Properties predicted by machine learning.

We ran ML-DFT-r2SCAN on the (105) facet of RhSc2La (No. 123) and found that its work function is 3.1 eV.
When the (310) facet of Sc4ZrO5 (No. 87) is calculated with ML-DFT-PBEsol, the work function is 2.4 eV.
We ran ML-DFT-r2SCAN on the (011) facet of PdOsLu (No. 2) and found that its work function is 3.4 eV.
When the (110) facet of Ga2FeCo (No. 123) is calculated with ML-r²SCAN+rVV10, the work function is 4.7 eV.